A fitted model's guesses (not simulated directly)

When Sr₅Cu₂Zn in #140 is calculated with ML-r²SCAN, the cohesive energy is 2.32 eV atom⁻¹.
When La₂Cu₂Zn₁₅ in #166 is calculated with ML-r²SCAN, the cohesive energy is 2.24 eV atom⁻¹.
When FeSn₂Hg₂PbCl₁₂ in #187 is calculated with ML-r2SCAN+rVV10, the cohesive energy is 2.82 eV atom⁻¹.
When Zr₈Al₃Tl₉Si₃Ge in #123 is calculated with ML-r²SCAN, the cohesive energy is 4.17 eV atom⁻¹.
When La₂Ru₂Al in #64 is calculated with ML-r²SCAN, the cohesive energy is 5.25 eV atom⁻¹.
When Ba₂Zr₇Sc₂Pt₂ in #123 is calculated with ML-r²SCAN, the cohesive energy is 5.19 eV atom⁻¹.
When AmTaS4 in P2/m is calculated with ML-r2SCAN+rVV10, the cohesive energy is 5.36 eV atom⁻¹.
When Co₂LuP₃ in #44 is calculated with ML-r2SCAN+rVV10, the cohesive energy is 5.10 eV atom⁻¹.
When Sc₂IrAg in #11 is calculated with ML-r²SCAN, the cohesive energy is 5.18 eV atom⁻¹.
When Rb8Ag8BiOs7Cl48 in P-1 is calculated with ML-r2SCAN+rVV10, the cohesive energy is 3.31 eV atom⁻¹.
We ran ML-r²SCAN on Ti₂RuRh₃ in #10 and found that its cohesive energy is 6.02 eV atom⁻¹.
We ran ML-r²SCAN on Ir6GaAl5 in P2/m and found that its cohesive energy is 6.23 eV atom⁻¹.
We ran ML-r²SCAN on ScInCr2S6 in R3 and found that its cohesive energy is 4.30 eV atom⁻¹.
We ran ML-r²SCAN on U₆As₂SeBr₆ in #162 and found that its cohesive energy is 4.73 eV atom⁻¹.
We ran ML-r²SCAN on ZrAu in #123 and found that its cohesive energy is 5.09 eV atom⁻¹.
We ran ML-r²SCAN on Pa3AsN4 in Cmcm and found that its cohesive energy is 6.98 eV atom⁻¹.
When ScSiBi4 in P2/c is calculated with ML-r2SCAN+rVV10, the cohesive energy is 3.37 eV atom⁻¹.
When LaScSb₃ in #148 is calculated with ML-r2SCAN+rVV10, the cohesive energy is 4.32 eV atom⁻¹.
We ran ML-r²SCAN on Zr6N7 in P21/c and found that its cohesive energy is 7.04 eV atom⁻¹.
When BaTmO₃ in #74 is calculated with ML-r²SCAN, the cohesive energy is 6.13 eV atom⁻¹.
We ran ML-r²SCAN on TaAu₉Cu₂ in #123 and found that its cohesive energy is 3.87 eV atom⁻¹.
When SrBi₂Cu₂O₄Te₂ in #139 is calculated with ML-r2SCAN+rVV10, the cohesive energy is 4.11 eV atom⁻¹.
We ran ML-r²SCAN on MnIrGa₂ in #14 and found that its cohesive energy is 4.43 eV atom⁻¹.
When Pr₃ScGeOs₃ in #5 is calculated with ML-r²SCAN, the cohesive energy is 6.00 eV atom⁻¹.
We ran ML-r²SCAN on Sc₈Ge₄Se₃ in #148 and found that its cohesive energy is 4.95 eV atom⁻¹.
We ran ML-r²SCAN on Sc3TaFe6Al2 in P3m1 and found that its cohesive energy is 4.85 eV atom⁻¹.
When Co₅Ir in #38 is calculated with ML-r²SCAN, the cohesive energy is 5.06 eV atom⁻¹.
When C₁₈H₈F₁₆Br₂N₄ in #2 is calculated with ML-r2SCAN+rVV10, the cohesive energy is 4.79 eV atom⁻¹.
When Na₅In₁₀As in #123 is calculated with ML-r2SCAN+rVV10, the cohesive energy is 2.40 eV atom⁻¹.
When Ba₂Li₂Zn₂InAu in #99 is calculated with ML-r²SCAN, the cohesive energy is 2.38 eV atom⁻¹.
We ran ML-r2SCAN+rVV10 on Cs2K2LiCuBi2 in C2/m and found that its cohesive energy is 2.21 eV atom⁻¹.
We ran ML-r2SCAN+rVV10 on Ca3Pd2Al9 in Immm and found that its cohesive energy is 4.00 eV atom⁻¹.